# Surrogate-model predictions for real and hypothetical materials

the HfN(100)/ML PdS2 junction was studied in ML-r2SCAN+rVV10 with HSE06 band edges (remark: this method failed a lab check), where its Schottky barrier Φ_n equals 0.96 eV.
Within ML-r2SCAN+rVV10, B7H3BrN4 (P2_1/c, monoclinic) is found to have a m_h of 3.19 m_e.